## Al<sub>3</sub>Sc (111)/lithiophosphate-type Li<sub>3</sub>PO<sub>4</sub> (110) interface
ML-r2SCAN+rVV10 results
remark: this method failed a lab check
W<sub>sep</sub>: 0.48 J/m^2

## Na (110)/β-YF3-type YF<sub>3</sub> (010) interface
ML-r2SCAN+rVV10 results
remark: this method failed a lab check
W<sub>sep</sub>: 0.29 J/m^2

## Ir (001)/rock salt-type VN (001) interface
ML-r2SCAN+rVV10 results
remark: this method failed a lab check
W<sub>sep</sub>: 3.14 J/m^2

## Pt<sub>3</sub>Sn (111)/orthorhombic perovskite-type YAlO<sub>3</sub> (100) interface
ML-r2SCAN+rVV10 results
remark: this method failed a lab check
W<sub>sep</sub>: 1.26 J/m^2

## CuZn(110) on Re-ended ReB2(0001) (rhenium diboride structure)
ML-r2SCAN+rVV10 results
remark: this method failed a lab check
W<sub>sep</sub>: 3.89 J/m^2

## RuAl (110)/Si-terminated FeSi-type CoSi (111) interface
ML-r2SCAN+rVV10 results
remark: this method failed a lab check
W<sub>sep</sub>: 3.85 J/m^2

## Ir (001)/rock salt-type TaC (110) interface
ML-r2SCAN+rVV10 results
remark: this method failed a lab check
W<sub>sep</sub>: 5.47 J/m^2

## Tl (0001)/MnP-type PtSi (210) interface
ML-r2SCAN+rVV10 results
remark: this method failed a lab check
W<sub>sep</sub>: 1.43 J/m^2

## AgMg (110)/tugarinovite-type MoO<sub>2</sub> (100) interface
ML-r2SCAN+rVV10 results
remark: this method failed a lab check
W<sub>sep</sub>: 1.64 J/m^2

## Zn (0001)/rock salt-type CaO (001) interface
ML-r2SCAN+rVV10 results
remark: this method failed a lab check
W<sub>sep</sub>: 0.75 J/m^2

## Na (110)/Hf-terminated orthorhombic perovskite-type SrHfO<sub>3</sub> (010) interface
ML-r2SCAN+rVV10 results
remark: this method failed a lab check
W<sub>sep</sub>: 0.81 J/m^2

## La (111)/CuAl2-type Ta<sub>2</sub>Si (101) interface
ML-r2SCAN+rVV10 results
remark: this method failed a lab check
W<sub>sep</sub>: 3.02 J/m^2

## AgMg (110)/Ta-terminated TaN (10−12) (tungsten carbide type) interface
ML-r2SCAN+rVV10 results
remark: this method failed a lab check
W<sub>sep</sub>: 2.69 J/m^2

## In (101)/antifluorite-type Na<sub>2</sub>O (111) interface
ML-r2SCAN+rVV10 results
remark: this method failed a lab check
W<sub>sep</sub>: 0.55 J/m^2

## Al (111)/B-terminated aluminium diboride-type MgB<sub>2</sub> (0001) interface
ML-r2SCAN+rVV10 results
remark: this method failed a lab check
W<sub>sep</sub>: 3.71 J/m^2

## Mo (110)/CrB-type YSi (010) interface
ML-r2SCAN+rVV10 results
remark: this method failed a lab check
W<sub>sep</sub>: 2.81 J/m^2